Formula	Space group	Case	Method	Ionization potential (IP) [eV]
Sr₄Ca₂MgW₃O₁₆ (103̄) surface	Pm	from the bulk band edges	ML-r²SCAN	6.75
ScB₃O₆ (101̄0) surface	P6₃/m	from the bulk band edges	ML-r²SCAN	8.30
Mg₄MnN₄ (113) surface	P1̄	from the bulk band edges	ML-r²SCAN	3.94
Sn₆SiO₈ (101̄0) surface	P6₃mc	from the bulk band edges	ML-r²SCAN	5.44
Ba₂MgS₃ (301) surface	Pnma	from the bulk band edges	ML-HSE06	4.94
Na₅TaO₅ (010) surface	C2/m	from the bulk band edges	ML-HSE06	4.85
Sc2Ti2O7	C2/m	(001) surface, from the bulk band edges	ML-HSE06	8.53
Na2ZnI4	P21/m	(011) surface, from the bulk band edges	ML-HSE06	6.52